Machine-learning estimates, not calculations

compound & method & work per unit area to separate the interface into two free surfaces [J m⁻²] \\
\hline
tetragonal RbN3(001) on top of tetragonal CdGeAs2(101) & estimated r²SCAN+rVV10 & 0.5 \\